Machine-learning estimates, not calculations

monoclinic ZrO<sub>2</sub> (P2<sub>1</sub>/c, #14), sodium–germanium defect pair (Na<sub>i</sub>–Ge<sub>Zr</sub>) / ML-DFT-HSE06 / pairing energy (Fermi level at the host's own trapped hole's level, positive means attraction): 0.12 eV
ordered Hf<sub>0.5</sub>Zr<sub>0.5</sub>O<sub>2</sub> (Pc, #7), yttrium–calcium defect pair (Y<sub>Hf</sub>–Ca<sub>Hf</sub>), alloy with ordered site occupancy / surrogate DFT-HSE06 / pairing energy ((Ca<sub>Hf</sub>-Y<sub>Hf</sub>)<sup>3-</sup> formed from Ca<sub>Hf</sub><sup>2-</sup> + Y<sub>Hf</sub><sup>-</sup>, positive means attraction): -0.32 eV
rhombohedral LaAlO<sub>3</sub>, sodium–tin defect pair (Na<sub>i</sub>–Sn<sub>Al</sub>) / ML-predicted DFT-HSE06 / pairing energy (neutral defects, positive means attraction): 0.26 eV
α-quartz SiO<sub>2</sub> (P3<sub>2</sub>21, #154), sodium–lutetium defect pair (Na<sub>i</sub>–Lu<sub>Si</sub>) / ML-DFT-HSE06 / pairing energy ((Lu<sub>Si</sub>-Na<sub>i</sub>)<sup>+</sup> formed from Lu<sub>Si</sub><sup>0</sup> + Na<sub>i</sub><sup>+</sup>, positive means attraction): 0.63 eV
fluorite CeO<sub>2</sub>, scandium–phosphorus defect pair (Sc<sub>Ce</sub>–P<sub>O</sub>) / ML-estimated DFT-HSE06 / pairing energy (neutral defects, positive means attraction): 2.56 eV
zinc-blende ZnSe (F-43m), In on Zn's site next to Ta on Zn's site / estimated DFT-HSE06 / pairing energy (neutral defects, positive means attraction): 0.55 eV
monoclinic HfO2 (P21/c), Cd on Hf's site next to In on Hf's site / estimated DFT-HSE06 / pairing energy ((Cd<sub>Hf</sub>-In<sub>Hf</sub>)<sup>+</sup> formed from Cd<sub>Hf</sub><sup>+</sup> + In<sub>Hf</sub><sup>0</sup>, positive means attraction): 0.67 eV
InP, tungsten–silicon defect pair (W<sub>In</sub>–Si<sub>In</sub>) / ML-estimated DFT-HSE06 / pairing energy ((Si<sub>In</sub>-W<sub>In</sub>)<sup>+</sup> formed from Si<sub>In</sub><sup>+</sup> + W<sub>In</sub><sup>0</sup>, positive means attraction): 0.06 eV
bixbyite Y<sub>2</sub>O<sub>3</sub>, oxygen–chlorine defect pair (O<sub>i</sub>–Cl<sub>i</sub>) / ML-DFT-HSE06 / pairing energy (Fermi level at the conduction band minimum, positive means attraction): -0.16 eV
cassiterite (SnO<sub>2</sub>), vacancy–chlorine defect pair (V<sub>Sn</sub>–Cl<sub>O</sub>) / ML-predicted DFT-HSE06 / pairing energy (neutral defects, positive means attraction): 3.71 eV
bixbyite In2O3 (Ia-3), Cl on O's site next to W on In's site / surrogate DFT-HSE06 / pairing energy ((Cl<sub>O</sub>-W<sub>In</sub>)<sup>4+</sup> formed from Cl<sub>O</sub><sup>+</sup> + W<sub>In</sub><sup>3+</sup>, positive means attraction): -1.33 eV
AlN, nitrogen–iron defect pair (N<sub>i</sub>–Fe<sub>i</sub>) / surrogate DFT-HSE06 / pairing energy ((Fe<sub>i</sub>-N<sub>i</sub>)<sup>2-</sup> formed from Fe<sub>i</sub><sup>0</sup> + N<sub>i</sub><sup>-</sup> + e⁻, positive means attraction): 1.8 eV
Si, oxygen–manganese defect pair (O<sub>i</sub>–Mn<sub>i</sub>) / estimated DFT-HSE06 / pairing energy ((Mn<sub>i</sub>-O<sub>i</sub>)<sup>+</sup> formed from Mn<sub>i</sub><sup>+</sup> + O<sub>i</sub><sup>0</sup>, positive means attraction): 0.83 eV
C (Fd-3m, #227), bismuth–bismuth defect pair (Bi<sub>C</sub>–Bi<sub>C</sub>) / surrogate DFT-HSE06 / pairing energy ((Bi<sub>C</sub>-Bi<sub>C</sub>)<sup>-</sup> formed from Bi<sub>C</sub><sup>-</sup> + Bi<sub>C</sub><sup>0</sup>, positive means attraction): 1.22 eV
zircon-type HfSiO<sub>4</sub>, vanadium interstitial defect next to a boron-for-hafnium substitution / surrogate DFT-HSE06 / pairing energy ((B<sub>Hf</sub>-vanadium<sub>i</sub>)<sup>+</sup> formed from B<sub>Hf</sub><sup>-</sup> + vanadium<sub>i</sub><sup>2+</sup>, positive means attraction): 3.01 eV
CuAu-I ordered In<sub>0.5</sub>Ga<sub>0.5</sub>As (P-4m2, #115), fluorine–vacancy defect pair (F<sub>i</sub>–V<sub>Ga</sub>), alloy with ordered site occupancy / surrogate DFT-HSE06 / pairing energy (Fermi level in the middle of the gap, positive means attraction): 1.01 eV